# ML estimates for known or invented materials (not simulated directly)

ML-r2SCAN and r2SCAN+rVV10 run on NaCaSb (sodium calcium antimonide) (Pnma) finished: static dielectric constant = 13.7
ML-r2SCAN run on BaGa2SiO6 (C2/c), (2 0 1) slab finished: surface energy = 0.90 J/m²
ML-r2SCAN run on BaMgTi2O6 (barium magnesium titanium oxide) (Fm-3m), (1 0 0) slab finished: surface energy = 1.02 J/m²
ML-r2SCAN run on La2WO6 (lanthanum tungsten oxide) (Ccce) finished: electronic permittivity by r2SCAN = 4.42
ML-r2SCAN+rVV10 with HSE06 band edges run on Cmcm Y3Ge4(001) on C2/m MgV2O6(001) (remark: this method failed a lab check) finished: electron barrier = 0.52 eV
ML-r2SCAN+rVV10 run on elemental antimony (R-3m), isolated Ba impurity finished: heat of solution from its element = -1.12 eV
ML-r2SCAN run on intermetallic CrRh4AgGa2 (P4/mmm) finished: plasma frequency = 2.74 eV
ML-r2SCAN+rVV10 with HSE06 band edges run on BaF2(111)/GeSe(100) finished: valence offset (film less substrate) = -4.45 eV
ML-RPBE run on intermetallic Sc5TiAu6 (I4/mcm), (1 0 0) slab finished: adsorption energy of S by RPBE = -2.87 eV
ML-HSE06 run on Rb3Na2Fe2AgF14 (P4/mmm) finished: predicted band gap = 2.05 eV
ML-r2SCAN run on LaGaAlN3 (Cc) finished: electronic permittivity = 6.04
ML-r2SCAN run on Ta6MnGa (Pm-3) finished: plasma frequency = 3.07 eV
ML-r2SCAN+rVV10 run on Zr0.34Si0.19Te0.47 glass (remark: a learned potential made the glass) finished: density = 5.37 g/cm³
ML-DD-r2SCANH with spin-orbit coupling run on Nd2Hf2O5S2 (I4/mmm) (remark: 4f levels left out) finished: predicted band gap = 4.08 eV
ML-r2SCAN, quasi-harmonic to first order run on Y2ZrGeTe6 (C2) finished: mean linear thermal expansion at 300 K by r2SCAN = 15.5 10⁻⁶/K
ML-r2SCAN+rVV10 run on RbLiThI2Cl4 (P-31c) finished: hole mass = 5.9 m_e
ML-r2SCAN+rVV10 run on I46H26Br6 (P-1) finished: hole mass = 2.76 m_e
ML-HSE06 run on Cs3Al2As3 (P21/m), Ge on As's site (remark: further charges may be stable) finished: transition level above valence band (0/-1) = 0.61 eV
ML-r2SCAN+rVV10 run on LuGaTe (2L) (remark: this method failed a lab check) finished: work of separation = 0.339 J/m²
ML-r2SCAN run on filled skutterudite SrOs4Sb12 finished: predicted band gap = 0.00 eV
ML-r2SCAN run on interface between CoMg and a-ZrO2 (remark: a learned potential made the glass; this method failed a lab check) finished: effective work function = 3.52 eV
ML-r2SCAN+rVV10 with HSE06 band edges run on BaTe(100)/InP(111)B finished: valence offset (film less substrate) = -0.34 eV
ML-r2SCAN+rVV10 run on Si0.71Mg0.15Nb0.08Al0.06O1.86 glass (remark: a learned potential made the glass) finished: density = 2.61 g/cm³
ML-r2SCAN, quasi-harmonic to first order run on intermetallic YMgRu4 (F-43m) finished: mean linear thermal expansion at 300 K by r2SCAN = 8.7 10⁻⁶/K
ML-r2SCAN+rVV10 with HSE06 band edges run on Ti(0001)/1L MoSSe (S side down) junction (remark: this method failed a lab check) finished: electron barrier = 0.80 eV
ML-r2SCAN run on NaSc2F7 (sodium scandium fluoride) (Cmmm), (1 0 0) slab finished: ionization potential = 9.63 eV
ML-r2SCAN run on Y4Zr3UC6 (yttrium zirconium uranium carbide) (R-3m), neutral C-site vacancy (VC), C-rich regime finished: formation energy = 1.73 eV
ML-HSE06 run on In2ZrBr2Cl4 (C2/m) finished: predicted band gap = 3.29 eV
ML-r2SCAN+rVV10 with HSE06 band edges run on I4/mmm In(101) on I41/a BaWO4(001) (remark: this method failed a lab check) finished: electron barrier = 1.59 eV
ML-r2SCAN+rVV10 with HSE06 band edges run on film of Fe3Si(111) on cubic C(110) (remark: this method failed a lab check) finished: electron barrier = 4.30 eV
ML-DD-RSH-CAM run on Ba2PbTiO6 (barium lead titanium oxide) (P6_3/mmc), H interstitial (H_i) (remark: further charges may be stable) finished: transition level above valence band (+1/0) = 3.39 eV
ML-r2SCAN+rVV10 run on CsMnBr3 (P42/mbc), (001) surface finished: ionization potential = 5.55 eV